Machine-learning estimates for possibly hypothetical materials (not simulated directly):

When U2CaCs8Se10 (P-31c) is calculated with ML-r2SCAN+rVV10, the hole mass is 11 m_e.
We ran ML-r²SCAN on CrInMgTe4 (I41/amd) and found that its hole mass is 0.7 m_e.
When Ge2CoCaO6 (P21/c) is calculated with ML-r2SCAN+U, the hole mass is 16 m_e.
When CdRbCl3 (Pnma) is calculated with ML-r2SCAN+rVV10, the hole mass is 4 m_e.